crystal  symmetry  functional  remark  result
1L Sb2Te3 in contact with Ni(100)  -  ML-r2SCAN+rVV10 with HSE06 band edges  this method failed a lab check  φBn -0.2 eV
Ti3Cu4Zn7  C2/m  ML-r2SCAN  -  bare plasma frequency ωpl 3.0 eV